Machine-learning estimates for known or invented materials (not simulated directly).

Calculations on Ba2TiO4(010) with a cubic ZrO2(111) overlayer with ML-r²SCAN+rVV10 with HSE06 band edges yield a conduction band offset ΔEc (positive if lower in Ba2TiO4) of -1.54 eV. With ML-r²SCAN+rVV10 with HSE06 band edges, we obtain for Sb2S3(100) with a Mg2SiO4(101) overlayer a conduction band offset ΔEc (positive if lower in Sb2S3) of 3.34 eV. With ML-r²SCAN+rVV10 with HSE06 band edges, we obtain for La2TiO5(001) with an InSb(110) overlayer, fit 2 a conduction band offset ΔEc (positive if lower in La2TiO5) of -2.14 eV. With ML-r²SCAN+rVV10 with HSE06 band edges, we obtain for hexagonal BN(0001) with a GaSb(110) overlayer a conduction band offset ΔEc (positive if lower in BN) of -2.65 eV.